| Crystal | Symmetry | Theory | Interband ε$_2$ at 3 eV |
|---|---|---|---|
| monoclinic AgSn$_2$SbSe$_4$ | P2/m, #10 | ML-r2SCAN+rVV10 | 16.3 |
| monoclinic Zr$_4$Fe$_{17}$Au$_{17}$ | Cm, #8 | ML-r²SCAN | 13.8 |
| rhombohedral Ag$_3$Bi$_3$SiSe$_8$ | R$\bar{3}$m, #166 | ML-r2SCAN+rVV10 | 25.2 |
| trigonal TaTiNi$_{30}$Ge$_8$ | P3m1, #156 | ML-r²SCAN | 13.1 |
| tetragonal Sc$_2$Au$_3$Ga$_4$Sn | P$\bar{4}$m2, #115 | ML-r²SCAN | 17.5 |
| TaTiSi4 | C2/m | ML-r²SCAN | 19.4 |
| orthorhombic TiGa$_2$Sn$_2$ | Immm, #71 | ML-r²SCAN | 22.6 |
| Mg4PdAu3 | Pmmm | ML-r²SCAN | 3.46 |